Surrogate-model predictions

[ML-predicted r2SCAN+rVV10] Nb(110)/monazite-type LaPO4(010) (remark: this method failed a lab check: a work of adhesion's change between two substrates): ideal work of separation (W_sep) = 0.9 J/m²